amorphous Si85C9Y6 oxynitride with 10% N was studied in ML-r²SCAN+rVV10 (remark: a learned potential made the glass), where its ΔE_form equals -2.7 eV/atom.